Machine-learning estimates, not calculations

| Formula | Theory | Remark | Result |
|---|---|---|---|
| Li(110) on Pm(0001) | ML-r2SCAN+rVV10 | - | interface separation energy 1.44 J m-2 |
| CuSe2(001) on BiCuS2(001) | ML-r2SCAN+rVV10 | this method failed a lab check: work of separation | interface separation energy 0.63 J m-2 |
| Fm-3m ZrB12(110) on Fd-3m MgSc2S4(110) | ML-r2SCAN+rVV10 | this method failed a lab check: work of separation | interface separation energy 1.68 J m-2 |
| Co2B(211) on NiSi(001) | ML-r2SCAN+rVV10 | - | interface separation energy 3.85 J m-2 |
| Ta2C(0001) on KF(100) | ML-r2SCAN+rVV10 | this method failed a lab check: work of separation | interface separation energy 0.42 J m-2 |
| IrO2(100) on NaLuS2(10-14) | ML-r2SCAN+rVV10 | this method failed a lab check: work of separation | interface separation energy 0.93 J m-2 |
| CuAu3(110) on cubic GaN(110) | ML-r2SCAN+rVV10 | this method failed a lab check: work of separation | interface separation energy 1.93 J m-2 |
| P4/mmm FePt(101) on C2/m Lu2Si2O7(110) | ML-r2SCAN+rVV10 | this method failed a lab check: work of separation | interface separation energy 1.01 J m-2 |
| Cr3Si(100) on Mo2GaC(10-10) | ML-r2SCAN+rVV10 | - | interface separation energy 3.31 J m-2 |
| P63/mmc Ti(10-10) on I41/amd YPO4(110) | ML-r2SCAN+rVV10 | this method failed a lab check: work of separation | interface separation energy 1.89 J m-2 |
| Sn(110) on CaTi2O4(001) | ML-r2SCAN+rVV10 | - | interface separation energy 1.38 J m-2 |
| KCl(110) on SrN2O6(110) | ML-r2SCAN+rVV10 | - | interface separation energy 0.28 J m-2 |
| Pb(111)/Al2SiO5(001) stack | ML-r2SCAN+rVV10 | this method failed a lab check: a work of adhesion's change between two substrates | work of interfacial separation per unit area 0.44 J m-2 |
| TaN(10-10) [P-6m2] on LaCuOS(001) | ML-r2SCAN+rVV10 | this method failed a lab check: work of separation | interface separation energy 1.27 J m-2 |
| ScPd3(110) on SrCN2(11-20) | ML-r2SCAN+rVV10 | this method failed a lab check: work of separation | interface separation energy 1.18 J m-2 |
| BeS(110) on In2O3(110) | ML-r2SCAN+rVV10 | - | interface separation energy 2.25 J m-2 |
| Pm-3n Nb3Pt(110) on Fm-3m Cu(100) | ML-r2SCAN+rVV10 | - | interface separation energy 3.68 J m-2 |
| TaSb2(001) on NaCl(100) | ML-r2SCAN+rVV10 | this method failed a lab check: work of separation | interface separation energy 0.24 J m-2 |
| YbIn(100) on Cu6Sn5(001) | ML-r2SCAN+rVV10 | - | interface separation energy 2.25 J m-2 |
| Cu3Au(111)/VN(110) stack | ML-r2SCAN+rVV10 | this method has passed no lab check, and failed one on pairs that react | work of interfacial separation per unit area 2.7 J m-2 |
| bcc W(110) on LuMg(111) | ML-r2SCAN+rVV10 | - | interface separation energy 3.21 J m-2 |
| Mo3Ga(110) on ZnGa2O4(110) | ML-r2SCAN+rVV10 | this method failed a lab check: work of separation | interface separation energy 2.47 J m-2 |
| PtSn(10-10) on XeF4(10-2) | ML-r2SCAN+rVV10 | this method failed a lab check: work of separation | interface separation energy 3.56 J m-2 |
| Imm2 Cu2SnTe3(101) on P-3m1 PtSe2(0001) | ML-r2SCAN+rVV10 | - | interface separation energy 0.46 J m-2 |
| TbZn(110) on TaB2(10-11) | ML-r2SCAN+rVV10 | - | interface separation energy 2.81 J m-2 |
| Co2FeSi(110) on MnAl(001) | ML-r2SCAN+rVV10 | - | interface separation energy 3.93 J m-2 |
| K(110)/SrF2(111) stack | ML-r2SCAN+rVV10 | this method failed a lab check: a work of adhesion's change between two substrates | work of interfacial separation per unit area 0.28 J m-2 |
| PdCoO2(01-12) on cubic SrZrO3(100) | ML-r2SCAN+rVV10 | this method failed a lab check: work of separation | interface separation energy 1.75 J m-2 |
| Sr(001) on V-ended SrVO3(001) (cubic perovskite structure) | ML-r2SCAN+rVV10 | this method has passed no lab check, and failed one on pairs that react | work of interfacial separation per unit area 2.47 J m-2 |
| Au(001)/La2O3(0001) stack | ML-r2SCAN+rVV10 | this method failed a lab check: a work of adhesion's change between two substrates | work of interfacial separation per unit area 0.87 J m-2 |
| TaNi2(001) on RbN3(101) | ML-r2SCAN+rVV10 | this method failed a lab check: work of separation | interface separation energy 0.67 J m-2 |
| YPd3(100) on MoSe2(0001) | ML-r2SCAN+rVV10 | this method failed a lab check: work of separation | interface separation energy 1.19 J m-2 |